Predictions of a model fitted to DFT (not simulated directly):

Calculations on amorphous Sc0.8Y0.2O1.5 on SiGe3 with ML-r2SCAN with hybrid band edges (remark: a learned potential made the glass; this method failed a lab check) yield a conduction band offset (CBO, Sc0.8Y0.2O1.5 minus SiGe3) of 2.36 eV.

With ML-DD-RSH-CAM, we obtain for interstitial V in Ba3VZn6InO13 [P-1] (remark: further charges may be stable) an acceptor ionization energy (0/-1) of 4.52 eV.

Calculations on a dilute Cu dopant in Y [Im-3m] with ML-r²SCAN yield an enthalpy of solution from the pure element of 0.40 eV.

Calculations on the (101) face of As4Cd2Ge [Pnma] (from the bulk band edges) with ML-r2SCAN+rVV10 yield a valence band maximum below the vacuum level of 4.52 eV.

With ML-r²SCAN, we obtain for Al12Ba6Cu4Ge11In3Y3 [P-4m2] a plasma energy of 3.10 eV.

Calculations on the LiI(110)/CoPt(001) interface with ML-r2SCAN+rVV10 (remark: this method failed a lab check) yield an ideal work of separation of 1.14 J m⁻².

With ML-r²SCAN, we obtain for the (111) face of iron copper selenide (FeCu3Se8) [Fm-3m] a surface formation energy of 0.30 J m⁻².

With ML-r²SCAN, we obtain for Li3TaS4 [Pnma] (remark: without LO-TO splitting) a highest optical phonon frequency at Γ of 487 cm-1.